According to ML-r2SCAN meta-GGA, rhombohedral CuUS<sub>2</sub> (space group R-3m, No. 166) has a predicted band gap of 0.00 eV.

At the ML-r2SCAN meta-GGA level, rhombohedral KSc<sub>4</sub>Zr<sub>3</sub>N<sub>8</sub> (space group R-3m, No. 166) shows a predicted band gap of 0.00 eV.

According to ML-r2SCAN meta-GGA, CaAu8Zn4 (space group I4/mmm) has a predicted band gap of 0.00 eV.

According to ML-r2SCAN meta-GGA, orthorhombic Y<sub>5</sub>Ga<sub>5</sub>Co<sub>2</sub>Pd (space group Cmcm, No. 63) has a predicted band gap of 0.00 eV.